Machine-learning estimates, not calculations

At the ML-r2SCAN+rVV10 level, HfSiO<sub>4</sub> (110) [I4<sub>1</sub>/amd]/CaTe (100) [Fm-3m] shows an interface separation energy of 0.5 J m⁻².